# Approximate values from a learned model for known or invented materials

Formula; Symmetry; Functional; Transverse contraction ratio
Mg3Bi2; Ia-3; ML-r2SCAN meta-GGA; 0.28
Mn4Co8Si3Ge3; P3121; ML-r2SCAN meta-GGA; 0.28
MgCaSeS; R3m; ML-r²SCAN+rVV10; 0.23
Ca2AgInO3Se; P4/nmm; ML-r2SCAN meta-GGA; 0.30
Ca6As2ON; Pnma; ML-r2SCAN meta-GGA; 0.21
C16H20Co3N14O12; P-1; ML-r²SCAN+rVV10; 0.31
rhodium triiodide; C2/m; ML-r²SCAN+rVV10; 0.26
Lu3RhPt2Zn2Al; Amm2; ML-r2SCAN meta-GGA; 0.37